Properties predicted by machine learning for real and hypothetical materials (not simulated directly):

Calculations on Y3B5Te6Se6 in #230 with ML-r2SCAN meta-GGA yield a mean linear CTE at 300 K of 11.3 ppm/°C.
Calculations on BaSiF6 in #225 with ML-r2SCAN meta-GGA (remark: without LO-TO splitting) yield a highest phonon wavenumber at q = 0 (without LO–TO splitting) of 741 cm-1.
Calculations on TlScW2O8 in C2/c with ML-HSE06 hybrid DFT yield an estimated energy band gap of 4.12 eV.
With ML-HSE06 hybrid DFT, we obtain for the (010) surface of P4O6S in P21/c (from the bulk band edges) a VBM depth below vacuum of 6.98 eV.
With ML-r2SCAN+rVV10, we obtain for La4Tl2Ag2Pd2Se7 in #36 a G-modulus of 22.5 GPa.
Calculations on the P_{S} defect in As2S3 in #2 with ML-HSE06 hybrid DFT (remark: further charges may be stable) yield a (1-/0) defect level above the top of the valence band of 1.26 eV.
With ML-r2SCAN+rVV10, we obtain for amorphous Ge38Al36Si26 oxide (remark: a learned potential made the glass) a tensile modulus of 73 GPa.
Calculations on KCd4AgGeTe6S4 in #82 with ML-r2SCAN meta-GGA yield a ΔHf of -0.47 eV atom⁻¹.